Neural-network predictions for materials that may not exist:

crystal & symmetry & case & method & remark & result \\
\hline
lanthanum in nickel at 800 K & - & - & ML-r2SCAN & - & free energy of segregation to grain boundaries -2.19 eV \\
Zn$_2$HgGe$_2$Te$_5$ & C2 & - & ML-r²SCAN+rVV10 & - & estimated band gap 0.64 eV \\
InScMg$_4$SiN$_6$ & P6$_1$ & - & ML-r2SCAN & - & formation energy -1.06 eV/atom \\
Ag(001) bonded to Si-terminated La$_2$SiO$_5$(010) (X1 oxyorthosilicate structure) & - & - & ML-r²SCAN+rVV10 with HSE06 band edges & - & electron barrier 2.30 eV \\
amorphous B2Si2O7 on monolayer WSe2 & - & - & ML-r²SCAN with hybrid band edges & a learned potential made the glass; this method failed a lab check & electron barrier 2.74 eV \\
melt-quenched amorphous Si$_{0.65}$Y$_{0.28}$Al$_{0.07}$O$_{1.82}$ & - & - & ML-HSE06 & a learned potential made the glass & estimated gap with tail states 5.83 eV \\
MgTiIrAl & F-43m & N on Al's site & ML-r²SCAN with HSE06 band edges & further charges may be stable & transition level above valence band (0/-1) 0.39 eV \\
monolayer BiOI on PtTe & - & - & ML-r²SCAN+rVV10 with HSE06 band edges & this method failed a lab check & electron barrier -0.03 eV \\
PbHf$_x$Ti$_{1-x}$O$_3$ (x = 0.25)/BaTiO$_3$ on a (001) CaSn$_{0.25}$Ti$_{0.75}$O$_3$ substrate & - & - & an ML model of a dielectric-dependent hybrid with spin–orbit coupling & this method failed a lab check & electron barrier from the first layer into the second 0.01 eV \\
AuBi$_2$Ca$_8$RbO$_2$ & I4mm & - & ML-r²SCAN+rVV10 & - & shear modulus 25.2 GPa \\
Ta$_5$Ba$_4$As$_5$O$_{18}$ & Cm & - & ML-r2SCAN & - & plasma frequency 2.20 eV \\
Y4SnGeC & Cmcm & (130) surface & ML-BEEF-vdW, on RPBE's structures & - & adsorption energy of S by BEEF-vdW -3.12 eV \\
K3Rb3Ta2Se8 & C2/c & - & ML-HSE06 & - & estimated band gap 2.87 eV \\
Ga$_2$PtY & Cmcm & neutral vacancy on the Ga sublattice (VGa), Ga-rich chemical potentials & ML-r2SCAN & - & formation energy 2.11 eV \\
Tl6SeO6 & R-3 & (0001) surface, from the bulk band edges & ML-HSE06 & - & ionization potential 5.15 eV \\
dibarium silicide & P-62m & (10-10) slab & ML-r2SCAN & - & work function 1.89 eV \\
HfNb$_2$AlGe$_3$Au$_2$ & Cmcm & (010) slab & ML-r2SCAN & - & work function 4.67 eV \\
YScO$_3$(001)/Te(10-10) & - & - & ML-r²SCAN+rVV10 & this method failed a lab check & work of separation 0.49 J/m² \\
In$_{0.875}$Al$_{0.125}$As$_{0.375}$P$_{0.625}$/InP on a (001) In$_{0.8125}$Al$_{0.1875}$P substrate & - & - & ML-HSE06 with spin–orbit coupling & this method failed a lab check & hole barrier from the first layer into the second 0.17 eV \\
Rb$_6$Zn$_3$As$_8$Pb$_3$S$_{14}$ & I-42m & - & ML-r2SCAN & - & electron effective mass 1.01 m_e \\
GaY$_2$LaO$_6$ & P1 & - & ML-r2SCAN & - & hole mass 4.0 m_e \\
BiInAg$_2$Te$_4$ & I-4 & Fe-on-Ag substitution (FeAg), growth conditions giving the lowest defect formation energy & ML-r²SCAN+rVV10 with HSE06 band edges & further charges may be stable & formation energy with Fermi level in mid gap 0.65 eV \\
BiPdMg$_4$ & C2/c & (010) slab & ML-r2SCAN & - & work function 3.66 eV \\
MnGa2 & P6/mmm & - & ML-r²SCAN+rVV10 & - & bulk modulus 88 GPa \\